Approximate values from a learned model for known or invented materials (not simulated directly):

compound & space group & method & estimated band gap [eV] \\
\hline
YZrCu & C2/m & ML-r²SCAN & 0.00 \\
tetragonal LiIn$_{11}$Se$_{23}$ & I4$_{1}$/a, No. 88 & ML-r2SCAN+rVV10 & 0.99 \\
triclinic LaVS$_{4}$ & P$\bar{1}$, No. 2 & ML-r2SCAN+rVV10 & 1.50 \\
trigonal ScAlF$_{6}$ & P$\bar{3}$c1, No. 165 & ML-r²SCAN & 7.31 \\
LaGa3Te2S7 & P21/m & ML-r2SCAN+rVV10 & 1.41 \\
trigonal AlV$_{6}$Zn$_{16}$IrRu$_{2}$ & P31m, No. 157 & ML-r²SCAN & 0.00 \\
orthorhombic In$_{4}$W$_{5}$TiN$_{12}$ & Amm2, No. 38 & ML-r²SCAN & 0.00 \\
tetragonal Ca$_{23}$Gd$_{4}$VO$_{32}$ & P$\bar{4}$2c, No. 112 & ML-r2SCAN0 & 1.51 \\